Machine-learning estimates

crystal  theory  remark  work per unit area to separate the interface into two free surfaces [J/m²]
Pm-3m BaZrO3(110) on Pnma CaZrO3(010)  ML-r2SCAN+rVV10  this method failed a lab check  2.09
tetragonal MnPd(101) on top of cubic Ge(110)  ML-r2SCAN+rVV10  this method failed a lab check  2.35
tetragonal AlInP2(001) [zincblende (100)] on top of chalcopyrite CuAlTe2(110)  ML-r2SCAN+rVV10  this method failed a lab check  0.84
cubic TmAu(110) on top of cubic BeSe(111)A, fit 3  ML-r2SCAN+rVV10  this method failed a lab check  1.45